Surrogate-model predictions

compound, method, remark, work of separation W_sep [J/m²]
Sr-terminated SrSnO₃(010)–Ca(111) interface, ML-predicted r²SCAN+rVV10, this method failed a lab check: a work of adhesion's change between two substrates, 1.22
Cu(100) (Fm3̄m) on Pd₃Sn(111) (Pm3̄m), ML-predicted r²SCAN+rVV10, -, 2.97
NiSi(111)–Pd(111) interface, ML-predicted r²SCAN+rVV10, "this method has passed no lab check, and failed one on pairs that react", 4.04
Co₂MnGe(100) (Fm3̄m) on Ga(111) (Cmce), ML-predicted r²SCAN+rVV10, -, 3.5
Ni(110) (Fm3̄m) on InP(100) (F4̄3m), ML-predicted r²SCAN+rVV10, this method failed a lab check: work of separation, 3.14
Ba₂Nb₅O₉(001) (P4/mmm) on FePt(100) (P4/mmm), ML-predicted r²SCAN+rVV10, -, 2.06
LuVO₄(110) (I4₁/amd) on CaSnF₆(011̄2) (R3̄), ML-predicted r²SCAN+rVV10, -, 0.79
P6/mmm TiB2(0001) on P-31c Ti6O(0001), ML-predicted r²SCAN+rVV10, -, 8.87
P42/mnm IrO2(100) on Fm-3m LaMg3(100), ML-predicted r²SCAN+rVV10, -, 4.81
RuS₂(100) (Pa3̄) on CdSe(110) (F4̄3m), ML-predicted r²SCAN+rVV10, -, 0.5
MnPt(110) (P4/mmm) on CuAlTe₂(001) (I4̄2d), ML-predicted r²SCAN+rVV10, this method failed a lab check: work of separation, 1.79
TmIn₃(111) (Pm3̄m) on Ca₂Pt₃O₈(0001) (R3̄m), ML-predicted r²SCAN+rVV10, this method failed a lab check: work of separation, 2.28